Machine-learning estimates, not calculations

With surrogate r2SCAN+rVV10, we obtain for orthorhombic Ag2SO4 (001) with a cubic LaB6 (111) overlayer (remark: this method failed a lab check: work of separation) an ideal work of separation (W_sep) of 1.4 J/m².
Calculations on Sr(111) on VB(111) (CrB structure) with surrogate r2SCAN+rVV10 (remark: this method has passed no lab check, and failed one on pairs that react) yield a separation work of 2.1 J/m².